Surrogate-model predictions

[ML-predicted r2SCAN] tetragonal ZrO2, interstitial B atom with charge -1: long-range migration barrier = 1.6 eV
[ML-HSE06] germanium, C_int with charge -1: rate-limiting migration barrier = 0.53 eV
[estimated r2SCAN] SiC (F-43m), Cr migration by the interstitial mechanism, 3C, charge +2: migration barrier = 2.82 eV
[ML-r2SCAN] wurtzite GaN, interstitially diffusing Cu [+2]: energy barrier for diffusion (excluding formation) = 0.83 eV
[ML-estimated HSE06] SnO (P4/nmm), Co migration by the interstitial mechanism, tetragonal, charge +3: energy barrier for diffusion (excluding formation) = 0.86 eV
[ML-estimated r2SCAN] ZnS (F-43m), Hf(Zn) diffusing via V(Zn) with charge 0, zinc-blende: migration barrier = 1.68 eV
[ML-predicted HSE06] MgO (Fm-3m), vacancy-mediated P_O (V_O partner), q = -1, rock-salt: migration energy = 4.99 eV
[ML-r2SCAN] Y3Al5O12 (Ia-3d), N(i) [-3], garnet: migration enthalpy = 1.45 eV
[ML-predicted r2SCAN] GeO2 (P42/mnm), interstitial H diffusion, rutile, charge -1: energy barrier for diffusion (excluding formation) = 0.68 eV
[ML-r2SCAN] Al2O3, Te interstitial in the +2 charge state, corundum: energy barrier for diffusion (excluding formation) = 2.36 eV
[surrogate HSE06] cuprite Cu2O, +1 state of interstitial K atoms: migration barrier = 0.27 eV
[ML-r2SCAN] rutile TiO2, F interstitial in the -1 charge state: migration enthalpy = 0.61 eV
[ML-estimated r2SCAN] Ti (P63/mmc), Cd on the Ti site paired with a Ti vacancy, hcp: hopping barrier for long-range diffusion = 0.78 eV
[estimated HSE06] GaP, Ge(i)(+4), zinc-blende: migration enthalpy = 2.03 eV
[ML-HSE06] InP (F-43m), migration of interstitial hydrogen, zinc-blende, charge -1: diffusion barrier = 1.15 eV
[estimated HSE06] β-Si3N4, Hf atom at an interstitial site with charge +1: long-range migration barrier = 0.97 eV
[estimated r2SCAN] zircon, ZrSiO4, In(i), q = +1: migration enthalpy = 0.17 eV
[ML-HSE06] CaF2, diffusing B interstitials with charge +1, fluorite-type: diffusion barrier = 0.94 eV
[surrogate r2SCAN] ZnSe (F-43m), interstitial Ru diffusion, zinc-blende, charge +1: migration barrier = 0.67 eV
[estimated HSE06] In2O3 (Ia-3), +4 state of mobile interstitial C, bixbyite: migration barrier = 1.74 eV
[ML-estimated r2SCAN] wurtzite AlN, Se on N moving with a neighbouring V_N with charge +2: migration enthalpy = 4.83 eV
[surrogate r2SCAN] Ir, substitutional Pt on the Ir sublattice diffusing with a Ir vacancy, fcc: migration barrier = 2.55 eV
[ML-estimated HSE06] YF3 (Pnma), Br interstitial carrying total charge +1, orthorhombic: rate-limiting migration barrier = 0.95 eV
[estimated r2SCAN] AlAs (F-43m), P_As–V_As pair, q = -3, zinc-blende: diffusion barrier = 3.17 eV
[estimated r2SCAN] NiSi2 (Fm-3m), W migration by the vacancy mechanism, fluorite-type, on Ni's site, paired with a vacancy of Ni: rate-limiting migration barrier = 3.24 eV
[estimated r2SCAN] CdTe, Ge(Cd) diffusing via V(Cd) in the 0 charge state, zinc-blende: migration barrier = 1.73 eV
[ML-estimated HSE06] Sc2O3 (Ia-3), vacancy-mediated Se diffusion, bixbyite, on O's site, paired with a vacancy of O, charge 0: migration barrier = 3.12 eV
[surrogate r2SCAN] Si (Fd-3m), mobile interstitial Ta in charge state +2, diamond-cubic: long-range migration barrier = 2.33 eV
[ML-HSE06] LiTaO3, interstitial Sn atom in the +2 charge state, rhombohedral: diffusion barrier = 1.58 eV
[ML-estimated r2SCAN] hafnon, HfSiO4, +3 state of Br_O–V_O pair: diffusion barrier = 3.15 eV
[ML-estimated r2SCAN] LaAlO3 (R-3c), Si interstitial in the -2 charge state, rhombohedral: migration barrier = 1.37 eV
[estimated HSE06] GaSb (F-43m), calcium migration by the interstitial mechanism, zinc-blende, charge +2: migration barrier = 1.31 eV